Sn3Bi2Se6 (#62) / ML-DFT-r2SCAN (remark: without LO-TO splitting) / highest phonon wavenumber at q = 0 (without LO–TO splitting): 190 cm-1
Nb8Sn2Ge7Mo3 (#123) / ML-DFT-r2SCAN / ΔHf: -0.29 eV/atom
1L-PtSe2/Co(0001) interface / ML-r2SCAN+rVV10 / work of adhesion W_adh for rigid separation: 1.48 J m-2
ScNd2At7S (#42) / ML-DD-r2SCANH with spin-orbit coupling (remark: 4f levels left out) / predicted bandgap energy: 2.57 eV
Pa3CsO2N4 (#123) / ML-r2SCAN+rVV10 / average electron effective mass: 2.8 m_0
melt-quenched amorphous Si0.78Zr0.19B0.03O1.54N0.29 / ML-r2SCAN+rVV10 (remark: a learned potential made the glass) / mass per unit volume: 2.89 g/cm^3
Ti4HfO (#15), (20-1) surface / ML-r2SCAN+rVV10 / workfunction: 3.85 eV
In12RhSc4 (#229), (110) surface / ML-DFT-r2SCAN / γ_surf: 0.86 J m-2
melt-quenched amorphous Si0.58Al0.42O1.61N0.12 / ML-DFT-r2SCAN (remark: a learned potential made the glass) / predicted band gap including tail states: 4.04 eV
YLa6Si3Se3N3O21 (#2), silicon vacancy migration, ion charge: 2, path: the easiest / ML-HSE06 on a learned potential's paths / E_mig: 2.22 eV
InAs/Al0.25In0.75P heterojunction on a (001) GaAs0.25P0.75 substrate / ML-HSE06 with spin–orbit coupling (remark: this method failed a lab check) / valence band step from In0.75Al0.25P to InAs: 0.87 eV
NiSi/β-Ga2O3(001) Schottky contact / ML-DFT-r2SCAN / interfacial energy: 0.94 J m-2